Learned estimates of DFT results for possibly hypothetical materials (not first-principles results).

| compound | functional | remark | n-type Schottky barrier height [eV] |
|---|---|---|---|
| 1L-SnSe2/Cu (110) | ML-r2SCAN+rVV10 with HSE06 band edges | this method failed a lab check | 0.2 |
| monolayer Bi2Se3 on Co(0001) | ML-r2SCAN+rVV10 with HSE06 band edges | this method failed a lab check | -0.8 |
| monolayer InSe on In(001) | ML-r2SCAN+rVV10 with HSE06 band edges | this method failed a lab check | 0.1 |
| 1L-ZrS3/Cu (100) | ML-r2SCAN+rVV10 with HSE06 band edges | this method failed a lab check | 0.2 |